Surrogate-model predictions

With ML-r²SCAN+rVV10, we obtain for TiO(20-1) (C2/m) grown on RbTmO<sub>2</sub>(0001) (R-3m) (remark: this method failed a lab check: work of separation) a work of separation of 0.35 J/m².
With ML-r²SCAN+rVV10, we obtain for MnPt(001) (P4/mmm) grown on Cu<sub>2</sub>ZnSnS<sub>4</sub>(100) (I-4) (remark: this method failed a lab check: work of separation) a work of separation of 2.4 J/m².
With ML-r²SCAN+rVV10, we obtain for P42/mnm MgSb2O6(001) on F-43m TbNiSb(110) a work of separation of 3.04 J/m².
With ML-r²SCAN+rVV10, we obtain for CoSn<sub>2</sub>(101) (I4/mcm) grown on LiGa(110) (Fd-3m) a work of separation of 1.33 J/m².
With ML-r²SCAN+rVV10, we obtain for Hf<sub>2</sub>Si(211) (I4/mcm) grown on Ni<sub>3</sub>Sn<sub>4</sub>(100) (C2/m) a work of separation of 3.36 J/m².
With ML-r²SCAN+rVV10, we obtain for MnGa(001) (P4/mmm) grown on TaB<sub>2</sub>(10-12) (P6/mmm) a work of separation of 4.46 J/m².
Calculations on BaTe(100) (Fm-3m) grown on AlN(10-10) (P6<sub>3</sub>mc) with ML-r²SCAN+rVV10 yield a work of separation of 1.39 J/m².
With ML-r²SCAN+rVV10, we obtain for ZrO<sub>2</sub>(110) (Fm-3m) grown on NdSF(001) (P4/nmm) a work of separation of 0.78 J/m².
Calculations on NiAs(10-11) (P6<sub>3</sub>/mmc) grown on YSi(010) (Cmcm) with ML-r²SCAN+rVV10 yield a work of separation of 2.81 J/m².
Calculations on Pmmn Cu3Al(100) on R-3m CsICl2(01-12) with ML-r²SCAN+rVV10 (remark: this method failed a lab check: work of separation) yield a work of separation of 0.87 J/m².
Calculations on Mg(0001) (P6<sub>3</sub>/mmc) grown on NbB(111) (Cmcm) with ML-r²SCAN+rVV10 yield a work of separation of 2.53 J/m².
Calculations on Au(110) (Fm-3m) grown on Cu<sub>3</sub>PSe<sub>4</sub>(110) (Pmn2<sub>1</sub>) with ML-r²SCAN+rVV10 (remark: this method failed a lab check: work of separation) yield a work of separation of 0.89 J/m².
With ML-r²SCAN+rVV10, we obtain for ThN(110) (Fm-3m) grown on NiSi(111) (Pnma) a work of separation of 3.16 J/m².
With ML-r²SCAN+rVV10, we obtain for Pm-3n Mo3Ga(110) on Pm-3m ZrRh3(100) a work of separation of 5.32 J/m².
Calculations on Hf(0001) (P6<sub>3</sub>/mmc) grown on MoO<sub>2</sub>(10-1) (P2<sub>1</sub>/c) with ML-r²SCAN+rVV10 yield a work of separation of 4.1 J/m².
Calculations on Ba<sub>2</sub>SnO<sub>4</sub>(001) (I4/mmm) grown on InN(10-10) (P6<sub>3</sub>mc) with ML-r²SCAN+rVV10 yield a work of separation of 0.82 J/m².